Predictions of a model fitted to DFT for real and hypothetical materials (not calculations)

When Tl2InAuSe4 in C2/c is calculated with ML-r2SCAN+rVV10, the shear modulus of elasticity is 11 GPa. We ran ML-r2SCAN+rVV10 on Ra2ScSb2F in C2/m and found that its shear modulus of elasticity is 17 GPa. We ran ML-r²SCAN on CrPdPt6 in P4/mmm and found that its shear modulus of elasticity is 80 GPa. When Ag8Sn7 in P213 is calculated with ML-r²SCAN, the shear modulus of elasticity is 17 GPa. We ran ML-r2SCAN+D4 on Hf2YC in P63mc and found that its shear modulus of elasticity is 56 GPa. We ran ML-r2SCAN+rVV10 on CsYZnTe3 in P21 and found that its shear modulus of elasticity is 13 GPa. We ran ML-r²SCAN on Ta3Mn8Si in R3m and found that its shear modulus of elasticity is 103 GPa. When Li5RuO6 in C2/m is calculated with ML-GGA-PBEsol, the shear modulus of elasticity is 58 GPa. When Cs3NaAu3 in C2/m is calculated with ML-r²SCAN, the shear modulus of elasticity is 6 GPa. When MnKO4 in C2/m is calculated with ML-r2SCAN+U+rVV10, the shear modulus of elasticity is 10 GPa. When Tb2Sc15Ga6Cu2As7 in F-43m is calculated with ML-r²SCAN, the shear modulus of elasticity is 50 GPa. We ran ML-r²SCAN on TiPdAl2 in P4/mmm and found that its shear modulus of elasticity is 72 GPa.